All results below come from a machine-learned surrogate that estimates what the named method would give; none is a calculation or measurement. Some random noise has been added.

With the surrogate r²SCAN functional, the energy of segregation (dopant at the optimal interface site minus dopant in the semiconductor) for gallium substituting for Si at the buried interface of Hf (hcp)-covered SiGe (100) (remark: an idealized interface) works out to -1.1 eV.
Within the surrogate HSE06 approximation, the binding energy E$_{b}$ (energy released on pairing) for neutral defects for an As-on-Sb substitution adjacent to a C-on-Sb substitution (As$_{\mathrm{Sb}}$–C$_{\mathrm{Sb}}$) in gallium antimonide-I takes the value -0.24 eV.
Entry for carbon at a site normally held by Si at the interface of Si (111) with an overlayer of Hf5Ge3 (remark: an idealized interface): surrogate r²SCAN interface segregation energy (referenced to the dopant inside the semiconductor, negative if the best interface site attracts it) = about -2.53 eV.
The surrogate HSE06 prediction for the binding energy of the complex (energy released on pairing) for neutral pair from neutral constituents of interstitial Mn next to interstitial S in ZnTe (F-43m) is 2.18 eV.
The predicted segregation energy for one indium atom in place of a host Si atom located at the Si (111)/W5Si3 boundary (remark: an idealized interface), using surrogate r²SCAN, is -0.78 eV.
